Read every value below as a machine-learned estimate of what the stated method would give, not as a calculation or measurement. Some random noise has been added.

The ML-predicted r2SCAN number for the interfacial work of separation (both surfaces relaxed, impurity retained by the one that binds it more strongly) of Ta(110) on ZrN(001) (rock salt structure) with N at a dose of 6.7e14 cm^-2 between them (remark: not checked against measurements) is 1.6 J/m2.
The ML-predicted HSE06 neutral-pair binding energy (positive when the pair is more stable than its separate neutral parts) for the nearest-neighbour pair of one O atom in place of a host Se atom and the V_Se defect in monolayer WSe2 is 0.07 eV.
Going by ML-predicted r2SCAN, the relaxed work of separation for La2O3(0001) (A-type sesquioxide structure) coated with Bi(0001), with 11.6 H atoms per square nanometre at the boundary (remark: not checked against measurements) should be 0.0 J/m2.
The entry for Cu at an interstitial site paired with one Pt atom in place of a host Ge atom at nearest-neighbour distance in SiGe records the ML-predicted HSE06 neutral complex binding energy as 1.8 eV.
When Sn(100) in contact with ZrO2(210) (polar orthorhombic hafnia structure) across an interface containing 3.4 atoms/nm² of N (remark: this method failed a lab check: a work of adhesion's change between two substrates) is treated with ML-predicted r2SCAN+rVV10, the work of separation (relaxed, with the impurity staying on whichever surface gives the lower energy) is 1.1 J/m².
As for the Au(111)/MnP-type PdSi(111) junction incorporating Cl impurities at 4.5e14 cm⁻² (remark: not checked against measurements), the relaxed separation work with ML-predicted r2SCAN comes out at 0.25 J/m2.
For the O interstitial adjacent to an extra Mn atom between lattice sites in GaN, the complex binding energy (sum of the two neutral formation energies minus that of the neutral pair) at the ML-predicted HSE06 level of theory is 3.0 eV.
As for an added C atom on top of the layer directly beside a vacancy left by a missing Mo atom in monolayer MoTe2, the pair binding energy (energy of the isolated neutral defects minus that of the neutral pair) with ML-predicted HSE06 comes out at 0.9 eV.
Within the ML-predicted HSE06 approximation, the binding energy (neutral pair relative to its separate neutral parts, positive if bound) for the Be_Si substitutional defect next to one Li atom in an interstitial position in SiGe, ordered as zinc blende (the real alloy is random) takes the value 1.8 eV.
Entry for the centre in monolayer WS2 resulting from the capture of an extra Pd atom on the monolayer by a single S vacancy: ML-predicted HSE06 neutral binding energy (referenced to the two isolated neutral defects, positive if pairing is favoured) = 3.02 eV.
In the ML-predicted r2SCAN+rVV10 description of the interface between Sb(0001) and CoSi2(110) (fluorite structure) containing a sheet density of 4.2e14 Mg atoms per cm² (remark: this method has passed no lab check, and failed one on pairs that react), the work of separation (relaxed, with the impurity staying on whichever surface gives the lower energy) is 1.3 J/m2.
The predicted relaxed separation work (lower of the values for leaving the impurity on the film or on the substrate) for Os(0001) on tetragonal zirconia-type ZrO2(101) with an amount of Si equivalent to 0.71 ML between them (remark: not checked against measurements), using ML-predicted r2SCAN, is 1.3 J/m².
Turning to a single O interstitial at the plane of contact between PtGe and Si(111) (remark: an idealized interface), the ML-predicted r2SCAN best-site segregation energy (interface minus semiconductor interior) amounts to about -0.7 eV.
The ML-predicted r2SCAN result for the interface segregation energy (referenced to the dopant inside the semiconductor, negative if the best interface site attracts it) of an interface between Ni2Ga3 and Si(110) containing the Li interstitial (remark: an idealized interface) is -0.43 eV.
